Surrogate-model predictions

With ML-estimated HSE06, we obtain for Sb on Mg's site next to interstitial K in rock-salt MgO (remark: shallow levels aren't counted) a -1/-2 thermodynamic level (from VBM) of 6.49 eV. Calculations on the nearest-neighbour pair of the Ge-on-Ga substitution and the Cr interstitial in wurtzite GaN (P63mc) with ML-estimated HSE06 (remark: shallow levels aren't counted) yield a ε(+2/+1) − E_V of 2.13 eV. Calculations on Si substituting for C with a single Sb atom replacing C as its nearest neighbour in 4H-SiC (P63mc) with surrogate HSE06 (remark: shallow levels aren't counted) yield a thermodynamic +2/+1 level above the valence band of 0.38 eV. Calculations on a Cu interstitial beside an O vacancy in monoclinic HfO2 with ML-HSE06 (remark: shallow levels aren't counted) yield a +1/0 level relative to the VBM of 4.88 eV.